These calculated values have been blurred a little, so none is exact

Crystal & Symmetry & Case & Theory & Result \\
\hline
wurtzite GaN & - & one In atom in place of a host Ga atom and substitutional Zn on the Ga site side by side & approximate HSE06 & neutral-state association energy -0.02 eV \\
beta-Ga2O3 & C2/m & In on the Ga sublattice paired with Be occupying one Ga site at nearest-neighbour distance & approximate HSE06 & binding energy (positive if they attract) (Be_Ga(+1) + In_Ga(0) → Be_Ga–In_Ga(+1)) -0.21 eV \\